Surrogate-model predictions

| Formula | Functional | Remark | W_sep [J/m^2] |
|---|---|---|---|
| cubic NbC (100)/wurtz-stannite Cu2CdSiS4 (010) stack | ML-predicted r2SCAN+rVV10 | this method failed a lab check: work of separation | 0.9 |
| tetragonal AgLaOS (001)/orthorhombic In4Se3 (010) stack | ML-predicted r2SCAN+rVV10 | - | 0.66 |
| rhombohedral Ba2BiSbO6 (11-20)/monoclinic HfS3 (001) stack | ML-predicted r2SCAN+rVV10 | - | 0.32 |
| B2 TbMg (100)/L12 NbIr3 (110) stack | ML-predicted r2SCAN+rVV10 | - | 4.62 |
| P4/mmm Ba2Nb5O9(001) on Pm-3m CsAu(100) | ML-predicted r2SCAN+rVV10 | this method failed a lab check: work of separation | 0.71 |
| monoclinic CoGe (100)/orthorhombic K2PtS2 (011) stack | ML-predicted r2SCAN+rVV10 | this method failed a lab check: work of separation | 0.57 |
| hexagonal TaB2 (10-11)/orthorhombic Ba2ZnBi2 (011) stack | ML-predicted r2SCAN+rVV10 | this method failed a lab check: work of separation | 1.33 |
| P4/mmm NbRu(101) on P3121 GeO2(01-11) | ML-predicted r2SCAN+rVV10 | this method failed a lab check: work of separation | 3.31 |
| hexagonal Mo2GaC (0001)/B27-TiB (001) stack | ML-predicted r2SCAN+rVV10 | - | 5.32 |
| cubic AlAs (110)/tetragonal Cs2HgO2 (110) stack | ML-predicted r2SCAN+rVV10 | - | 0.48 |
| orthorhombic Co2Si (100)/CrB-type TaB (010) stack | ML-predicted r2SCAN+rVV10 | - | 6.43 |
| cubic LaSn3 (110)/tetragonal AlInAs2 (112) [zincblende (110)] stack | ML-predicted r2SCAN+rVV10 | this method failed a lab check: work of separation | 1.01 |
| cubic SrMg (100)/cubic LaB6 (111) stack | ML-predicted r2SCAN+rVV10 | - | 1.41 |
| tetragonal Cu2S (101)/tetragonal AgLaOS (001) stack | ML-predicted r2SCAN+rVV10 | - | 1.23 |
| P6/mmm NbAu2(10-10) on P-3m1 SrMg2As2(10-11) | ML-predicted r2SCAN+rVV10 | this method failed a lab check: work of separation | 1.76 |
| Fm-3m Rh(100) on Fm-3m ErSb(100) | ML-predicted r2SCAN+rVV10 | - | 3.2 |